Values estimated by a neural network (not simulated directly).

Task: estimate the ML-HSE06 with spin–orbit coupling result for the In0.1875Al0.0625Ga0.75As/Al0.5625Ga0.4375As interface, (001) orientation, at the in-plane lattice constant of GaAs (remark: this method failed a lab check).
Answer: valence band offset ΔE_v (positive if lower in the second layer) 0.37 eV

Q: What does ML-r2SCAN+rVV10 with HSE06 band edges give for Imma Zn2SnO4(100) [spinel (110)] on F-43m ScNiSb(110)?
A: The valence band offset ΔE_v (positive if lower in the substrate) is -2.73 eV.